Estimated by a model fitted to DFT

1. hexagonal MnSb (10-10)/trigonal Ta2C (10-10): surrogate r2SCAN+rVV10 ideal work of separation (W_sep) 3.19 J m-2
2. I41/amd MoB(001) on Pnma CoB(001): surrogate r2SCAN+rVV10 ideal work of separation (W_sep) 4.78 J m-2